Surrogate-model predictions

Q: What does ML-r2SCAN+rVV10 give for Cmcm ZrSi2(010) on Pnma NiSi(111)?
A: The work of separation is 3.56 J/m².

Q: What does ML-r2SCAN+rVV10 give for Im-3m Na(100) grown on Pm-3m YPt3(110)?
A: The work of separation is 2.24 J/m².

Task: estimate the ML-r2SCAN+rVV10 result for F-43m CdS(100) on Im-3 IrP3(100).
Answer: work of separation 1.4 J/m²

Task: estimate the ML-r2SCAN+rVV10 result for P4/mbm Mo3B2(100) on I-42d CuGaTe2(110) (remark: this method failed a lab check: work of separation).
Answer: work of separation 2.47 J/m²

Q: What does ML-r2SCAN+rVV10 give for Im-3m K(110) grown on Fd-3m LaMg2(110)?
A: The work of separation is 0.64 J/m².

Q: What does ML-r2SCAN+rVV10 give for the interface between Fe(110) and VB(101) (CrB structure) (remark: this method has passed no lab check, and failed one on pairs that react)?
A: The work of separation is 4.9 J/m².

Task: estimate the ML-r2SCAN+rVV10 result for P-3m1 ZrS2(0001) grown on P-3m1 MgCl2(0001).
Answer: work of separation 0.22 J/m²

Q: What does ML-r2SCAN+rVV10 give for P63/mmc Ru(10-10) grown on Fd-3m Si(100) (remark: this method failed a lab check: work of separation)?
A: The work of separation is 4.21 J/m².

Q: What does ML-r2SCAN+rVV10 give for Fm-3m Pd(111) grown on Pnma IrGe(011)?
A: The work of separation is 3.29 J/m².

Task: estimate the ML-r2SCAN+rVV10 result for P63/mmc Cr2AlC(0001) grown on P4/nmm LaCuOSe(100) (remark: this method failed a lab check: work of separation).
Answer: work of separation 2.01 J/m²

Q: What does ML-r2SCAN+rVV10 give for Pm-3m FeRh(110) grown on P63/mmc AlTi4N3(0001)?
A: The work of separation is 4.68 J/m².

Q: What does ML-r2SCAN+rVV10 give for Fd-3m TiW(110) [bcc (110)] grown on P212121 Ag2GeO3(011) (remark: this method failed a lab check: work of separation)?
A: The work of separation is 4.36 J/m².

Task: estimate the ML-r2SCAN+rVV10 result for P6/mmm ZrB2(10-11) grown on F-43m GaSb(100) (remark: this method failed a lab check: work of separation).
Answer: work of separation 1.83 J/m²

Task: estimate the ML-r2SCAN+rVV10 result for the interface between Ir(111) and NaTaO3(120) (orthorhombic perovskite structure) (remark: this method failed a lab check: a work of adhesion's change between two substrates).
Answer: work of separation 1.03 J/m²

Q: What does ML-r2SCAN+rVV10 give for Pm-3m ScAl3(110) on F-43m ScAuSn(110) (remark: this method failed a lab check: work of separation)?
A: The work of separation is 2.16 J/m².

Q: What does ML-r2SCAN+rVV10 give for P-6m2 NbN(10-10) grown on R-3 CaPtF6(11-20) (remark: this method failed a lab check: work of separation)?
A: The work of separation is 1.15 J/m².